Surrogate-model predictions

α-Al2O3, Be on Al's site next to C on Al's site by ML-estimated HSE06 (remark: shallow levels aren't counted) => transition level for -4/-5 relative to the VBM 7.71 eV
CuAu-I ordered InGaAs2 in P-4m2, Zr on In's site next to a vacancy of In, an ordered alloy by ML-HSE06 => binding energy evaluated at the conduction band's bottom 0.76 eV
HfO2, I on O moving with a neighbouring V_O [+1], monoclinic by ML-predicted r2SCAN => energy barrier for diffusion (excluding formation) 3.05 eV
hexagonal GeO2, N_O-Sn_Ge pair by ML-predicted HSE06 => binding energy for N_O(+2) + Sn_Ge(0) → N_O–Sn_Ge(+2) 0.35 eV
anatase TiO2 in I41/amd, complex of Mn at a Ti site and Sn at a Ti site by estimated HSE06 (remark: shallow levels aren't counted) => E(+1/0) − E_VBM 1.31 eV
zinc-blende GaAs, substitutional Sn on the Ga site as a nearest neighbour of substitutional Se on the As site by ML-estimated HSE06 (remark: shallow levels aren't counted) => transition level below conduction band (+2/0) 0.32 eV
α-quartz SiO2 in P3221, Al_Si-N_O complex by estimated HSE06 (remark: shallow levels aren't counted) => -1/-2 charge-state transition energy above the VBM 5.37 eV
ZnTe, As on Te moving with a neighbouring V_Te [+3], zinc-blende by ML-predicted r2SCAN => diffusion barrier 1.33 eV
baddeleyite (ZrO$_{2}$), pair made of an O self-interstitial and a vanadium interstitial defect by ML-hybrid DFT (HSE06) => binding energy E$_{b}$ for (O$_\text{i}$-vanadium$_\text{i}$)$^{1+}$ formed from O$_\text{i}^{2-}$ + vanadium$_\text{i}^{3+}$ (energy released on pairing) 1.99 eV
wurtzite GaN, Nb_Ga substitution paired with an extra, interstitial Ga atom by ML-HSE06 => complex binding energy for total charge 0 1.57 eV
hexagonal La2O3 in P-3m1, nearest-neighbor pair of an iron interstitial and silicon in place of one lanthanum atom by surrogate HSE06 (remark: shallow levels aren't counted) => (+2/+1) level measured from the valence band maximum 3.2 eV
4H-SiC, Cl-on-C substitution and the Na_i defect side by side by ML-HSE06 (remark: shallow levels aren't counted) => +1/0 ionization level above the VBM 2.27 eV
hafnon, HfSiO4, B_Si-Zn_Hf complex by ML-HSE06 (remark: shallow levels aren't counted) => -1/-2 thermodynamic level (from VBM) 1.94 eV
rhombohedral LaAlO3 in R-3c, substitutional Fe on the La site in the first coordination shell of Sc substituting for Al by ML-HSE06 (remark: shallow levels aren't counted) => 0/-1 transition level relative to the CBM (downward) 2.71 eV
silicon, Ga on Si's site next to P on Si's site by ML-predicted HSE06 => energy released by the reaction Ga_Si(-1) + P_Si(+1) → Ga_Si–P_Si(0) 0.78 eV
wurtzite AlN, Y_Al-Zn_Al complex by ML-estimated HSE06 (remark: shallow levels aren't counted) => ε(0/-1) referenced to the valence band edge 1.02 eV
HfZrO4 in Pc, substitutional Cd on the Hf site and Ga on the Hf sublattice on neighbouring sites, an ordered alloy by ML-HSE06 => neutral binding energy 0.83 eV
zinc-blende CdTe, oxygen interstitial beside an oxygen atom at an interstitial site by ML-HSE06 => binding energy (positive if they attract) (O_i(0) + O_i(0) → O_i–O_i(0)) 0.33 eV
bulk 2H-MoS2, As_S-C_Mo complex by ML-HSE06 (remark: shallow levels aren't counted) => ε(+1/0) − E_V 0.03 eV
ZnSe, interstitial Fe [+1], zinc-blende by ML-HSE06 => activation energy for migration 0.38 eV
Si2N2O in Cmc21, Ga replacing a Si atom next to Sr replacing a Si atom by ML-HSE06 (remark: shallow levels aren't counted) => thermodynamic charge transition level (0/-1) from the valence band 1.36 eV
zinc-blende InP in F-43m, V_In-F_i complex by surrogate HSE06 (remark: shallow levels aren't counted) => location of ε(0/-1) above the valence band edge 0.61 eV
β-Si3N4, Li occupying one Si site and the Sn_Si substitutional defect on neighbouring sites by ML-estimated HSE06 (remark: shallow levels aren't counted) => -2/-3 level, VBM-referenced 2.6 eV
2H-WS2, V_W-Cl_i complex by estimated HSE06 => Fermi-level-dependent binding energy at mid-gap 2.56 eV